{"compound": "Sb8Se7", "space_group": "P312", "method": "ML-r²SCAN+rVV10", "remark": "without LO-TO splitting", "highest-frequency Γ mode without LO–TO splitting [cm⁻¹]": 196}